Estimates, from a fitted model

material=Cs3Sb0.75As0.25, property=ML-estimated band gap, value=0.60 electron-volts